Surrogate-model predictions

Q: What does surrogate r2SCAN give for Fe interstitial, q = +2 in YF3 (Pnma) (orthorhombic)?
A: The migration barrier is 1.51 eV.

Task: estimate the estimated r2SCAN result for the Cd interstitial in charge state +2 in HfSiO4 (I41/amd) (zircon-type).
Answer: long-range migration barrier 0.14 eV

Q: What does ML-HSE06 give for Cl on Te's site next to Lu on Zn's site in zinc-blende ZnTe?
A: The binding energy for E_F pinned at the conduction band's bottom is 0.86 eV.

Task: estimate the surrogate HSE06 result for Lu occupying one Mg site paired with the Cd_Mg substitutional defect at nearest-neighbour distance in rock-salt MgO (remark: shallow levels aren't counted).
Answer: energy of the +1/0 transition above the valence band top 5.82 eV

Q: What does ML-predicted r2SCAN give for the -1 state of the C interstitial in SiGe, ordered as zinc blende (the real alloy is random)?
A: The migration energy is 0.7 eV.

Task: estimate the ML-predicted HSE06 result for the Fe_Zr-O_i complex in monoclinic ZrO2.
Answer: binding energy for all-neutral constituents 0.56 eV

Task: estimate the estimated r2SCAN result for Cr migration by the interstitial mechanism in GaAs (F-43m) (zinc-blende, charge +3).
Answer: migration barrier 1.25 eV

Q: What does ML-HSE06 give for the Cl_i-Ni_i pair in rutile GeO2?
A: The binding energy (positive if they attract) (Cl_i(+1) + Ni_i(0) → Cl_i–Ni_i(+1)) is 0.79 eV.

Task: estimate the ML-HSE06 hybrid DFT result for a pair made of a Li interstitial and a vanadium interstitial in Si.
Answer: binding energy for p-type limit, EF = Ev (positive means attraction) -0.48 eV

Task: estimate the ML-estimated r2SCAN result for diffusing Sr interstitials in the +2 charge state in crystalline InGaZnO4, with Ga and Zn ordered in rows.
Answer: migration barrier 1.35 eV

Task: estimate the surrogate HSE06 result for the 1NN complex of an interstitial K atom with an extra H atom between lattice sites in low quartz (SiO2) (remark: shallow levels aren't counted).
Answer: transition level above valence band (+2/0) 3.71 eV

Task: estimate the ML-estimated HSE06 result for Ni on C's site next to interstitial Ni in C (Fd-3m).
Answer: neutral complex dissociation energy 2.6 eV

Task: estimate the ML-predicted HSE06 result for the Ca_Ga-Ga_i pair in zinc-blende GaP (F-43m).
Answer: charge-conserving binding energy for Ca_Ga(-1) + Ga_i(+1) → Ca_Ga–Ga_i(0) 0.65 eV

Q: What does ML-estimated HSE06 give for a complex of a Ca_Si substitution and interstitial oxygen in β-Si3N4?
A: The complex binding energy, Ca_Si(+1) + O_i(0) → Ca_Si–O_i(+1) is 1.74 eV.

Q: What does ML-predicted HSE06 give for a vacancy of Al next to a vacancy of Al in corundum (Al2O3)?
A: The energy released by the reaction v_Al(-2) + v_Al(-2) → v_Al–v_Al(-4) is -0.17 eV.

Task: estimate the surrogate HSE06 result for a nearest-neighbor pair of a Ga_i interstitial and an Ag atom occupying a Ga site in wurtzite GaN.
Answer: neutral-state association energy 6 eV

Q: What does ML-estimated HSE06 give for Ag on Ti's site next to interstitial H in anatase (TiO2) (remark: shallow levels aren't counted)?
A: The thermodynamic charge transition level (0/-2) from the valence band is 1.59 eV.

Q: What does ML-HSE06 give for a complex of phosphorus substituting for nitrogen and a missing aluminum atom in wurtzite AlN (P63mc)?
A: The binding energy (positive if they attract) (P_N(0) + v_Al(+1) → P_N–v_Al(+1)) is 4.42 eV.

Task: estimate the ML-r2SCAN result for vacancy-mediated Y diffusion in Ni (Fm-3m) (fcc, on Ni's site, paired with a vacancy of Ni).
Answer: migration barrier 1.55 eV

Task: estimate the ML-predicted HSE06 result for the V_O defect adjacent to S at a site normally held by N in sinoite (Si2N2O) (remark: shallow levels aren't counted).
Answer: transition level above valence band (+1/0) 4.54 eV

Q: What does ML-predicted HSE06 give for Be at a site normally held by Si and the Te-on-C substitution side by side in 3C-SiC (remark: shallow levels aren't counted)?
A: The transition level above valence band (+1/0) is 0.35 eV.

Q: What does surrogate HSE06 give for a complex of Ge at a Cu site and Si replacing a Cu atom in Cu2O (Pn-3m) (remark: shallow levels aren't counted)?
A: The +2/+1 ionization level above the VBM is 0.95 eV.

Q: What does surrogate HSE06 give for Ca on Si's site next to Cl on O's site in zircon-type ZrSiO4?
A: The binding energy (attraction positive) for Ca_Si(+1) + Cl_O(+1) → Ca_Si–Cl_O(+2) is 1.04 eV.

Q: What does estimated HSE06 give for B replacing a Sc atom next to Be substituting for Sc in bixbyite Sc2O3 (remark: shallow levels aren't counted)?
A: The ε(+1/0) above the valence band maximum is 1.2 eV.

Q: What does ML-HSE06 give for substitutional S on the O sublattice next to Zn in place of one In atom in bixbyite In2O3 (remark: shallow levels aren't counted)?
A: The ε(+5/+3) above the valence band maximum is 1.19 eV.

Q: What does ML-HSE06 give for the Cl_S-Be_i pair in zinc-blende ZnS (remark: shallow levels aren't counted)?
A: The transition level above valence band (+3/+1) is 1.85 eV.

Q: What does estimated HSE06 give for a Li_i interstitial beside zinc on the boron site in zinc-blende BAs?
A: The complex binding energy with E_F at the conduction band's bottom is 0.8 eV.

Q: What does estimated HSE06 give for the B_Hf substitutional defect immediately neighbouring the B-on-Hf substitution in monoclinic HfO2 (remark: shallow levels aren't counted)?
A: The position of the +1/0 level above the VBM is 0.92 eV.

Q: What does estimated HSE06 give for the V_Ce-H_i complex in ceria (CeO2) (Fm-3m)?
A: The neutral binding energy is 3.34 eV.

Task: estimate the ML-estimated HSE06 result for Ge at a B site next to a Cu_i interstitial in zinc-blende BN (remark: shallow levels aren't counted).
Answer: position of the +3/+2 level above the VBM 0.39 eV

Task: estimate the ML-estimated HSE06 result for a nearest-neighbor pair of a manganese interstitial and niobium on the aluminum site in zinc-blende AlAs.
Answer: binding energy associated with Nb_Al(+1) + Mn_i(+1) → Nb_Al–Mn_i(+2) 0.12 eV

Task: estimate the ML-HSE06 result for one O atom in an interstitial position paired with the W_Ga substitutional defect at nearest-neighbour distance in β-Ga2O3 (remark: shallow levels aren't counted).
Answer: ε(+1/0) − E_V 2.96 eV